SrZr$_{0.25}$Ti$_{0.75}$O$_{3}$/NaSbO$_{3}$ on SrZr$_{0.25}$Ti$_{0.75}$O$_{3}$(001)
functional: an ML model of a dielectric-dependent hybrid + spin-orbit coupling
remark: this method failed a lab check
ΔE$_{v}$ (SrZr$_{0.25}$Ti$_{0.75}$O$_{3}$ relative to NaSbO$_{3}$): 0.70 eV